formula; symmetry; functional; cohesive energy per atom [eV per atom]
LiAlZn2; No. 221; ML-r²SCAN; 2.10